ML-r2SCAN+rVV10 predicts that LaPtSb (space group P3m1, #156) has an E_f of -1.28 eV/atom.

ML-r2SCAN+rVV10 predicts that amorphous Al43Si43B14 oxide (remark: a learned potential made the glass) has a per-atom formation energy of -2.97 eV/atom.

ML-r²SCAN gives Y₃Co in contact with amorphous HfO₂ (remark: a learned potential made the glass) a rigid work of separation of 3.59 J/m².

ML-r2SCAN+rVV10 gives U₂Se₃S₂O (space group R3, #146) a predicted energy gap of 0.36 eV.

ML-r²SCAN gives SrCa₅O₆ (space group C2/m, #12) a total (electronic + ionic) dielectric constant of 15.3.

ML-PBE0 predicts that Ba₂Li₂Fe₂SnS₇ (space group I4̄2m, #121) has an E_f of -1.32 eV/atom.

ML-r²SCAN gives Mg₃Pd₄Rh₄ (space group Immm, #71) an E_f of -0.30 eV/atom.

ML-r²SCAN predicts that crystalline Pt₃TiC₄ in contact with amorphous HfSiO₄ (remark: a learned potential made the glass; this method failed a lab check) has an eWF of 4.82 eV.

ML-GW (G0W0 from HSE06) gives InSiAs₂ (space group Imm2, #44) a predicted energy gap of 1.38 eV.

ML-r2SCAN+rVV10 with HSE06 band edges gives Ca₄As₂O(103) [I4/mmm]/Na₂PtO₂(011) [Immm] a valence band step from the substrate to the film of 1.60 eV.

an ML model of the study of a defect (r2SCAN, against HSE06's band edges) predicts that a C interstitial in Y₂Si₂O₇ (space group C2/m, #12) (remark: further charges may be stable) has a ΔHf of the defect at EF = E_VBM + Eg/2 in its most favorable growth limit of 4.86 eV.

ML-r²SCAN predicts that a neutral O vacancy in ReC2O2I2 (space group Pnna) (O-rich) has a formation energy E_f of 4.51 eV.

an ML model of an optimally tuned hybrid with spin-orbit coupling predicts that Mg₆AlTeP₇N₁₆ (space group I4̄m2, #119) has a predicted energy gap of 4.78 eV.

ML-r²SCAN gives a dilute Pd impurity in Sc (space group I4̄3m, #217) an impurity solution energy relative to its pure element of -1.38 eV.

ML-r²SCAN predicts that the (101̄) face of Co₃Pd₇ (space group C2/m, #12) has a specific surface energy of 1.77 J/m².

ML-HSE gives the (112̄0) face of ZnS (space group P6₃mc, #186) (from the bulk band edges) an ionisation energy of 6.75 eV.